Machine-learning estimates, not calculations

estimated DFT-HSE06 predicts that V_O-mediated Br_O diffusion in corundum aluminium oxide (charge state +1) has a migration barrier of 4.69 eV.
ML-estimated DFT-HSE06 gives Nb migration by the vacancy mechanism in SiC (F-43m) (3C, on C's site, paired with a vacancy of C, charge 0) a migration barrier of 5.89 eV.
estimated DFT-HSE06 predicts that Re diffusing interstitially in zinc-blende ZnSe (charge state 0) has a migration barrier of 1.03 eV.
ML-predicted DFT-HSE06 gives P diffusing interstitially in wurtzite zinc(II) oxide (charge state +1) a migration barrier of 1.43 eV.
estimated DFT-r2SCAN gives V_Te-mediated F_Te diffusion in zinc-blende ZnTe (charge state +3) a migration barrier of 1.45 eV.
ML-predicted DFT-HSE06 gives S diffusing interstitially in fluorite-type calcium fluoride (charge state -2) a migration barrier of 0.98 eV.
ML-estimated DFT-HSE06 predicts that W diffusing interstitially in anatase titania (charge state +3) has a migration barrier of 1.97 eV.
ML-DFT-r2SCAN gives Cr diffusing interstitially in ordered zinc-blende In0.5Ga0.5As (charge state +3) a migration barrier of 1.01 eV.
ML-estimated DFT-r2SCAN predicts that W diffusing interstitially in zinc-blende ZnS (charge state 0) has a migration barrier of 1.16 eV.
surrogate DFT-r2SCAN predicts that Co diffusing interstitially in monoclinic zirconium oxide (charge state +2) has a migration barrier of 3.14 eV.
surrogate DFT-HSE06 predicts that Re diffusing interstitially in zinc-blende cadmium telluride (charge state +1) has a migration barrier of 0.76 eV.
ML-DFT-r2SCAN gives V_O-mediated C_O diffusion in α-quartz germanium oxide (charge state +2) a migration barrier of 2.76 eV.
surrogate DFT-r2SCAN predicts that V_Si-mediated Be_Si diffusion in diamond-cubic silicon (charge state +2) has a migration barrier of 1.51 eV.
ML-predicted DFT-r2SCAN gives Nb diffusing interstitially in ordered zinc-blende Si0.5Ge0.5 (charge state 0) a migration barrier of 2.07 eV.
ML-estimated DFT-HSE06 gives Cu diffusing interstitially in ordered ferroelectric Hf0.5Zr0.5O2 (charge state 0) a migration barrier of 1.22 eV.